Neural-network predictions for real and hypothetical materials.

## Cu(ClO3)(OH) [#62]
ML-r²SCAN+rVV10 results
F_vib(600 K): 9 meV/atom

## DyCrSb2P4O16 [P21/m]
ML-r²SCAN+U results
F_vib(600 K): -14 meV/atom